Learned estimates of DFT results for real and hypothetical materials (not first-principles results):

ML-r²SCAN+rVV10 run on P [Cmce, #64], Ru in dilute solid solution finished: solution energy E_sol (elemental solute reference) = 0.6 eV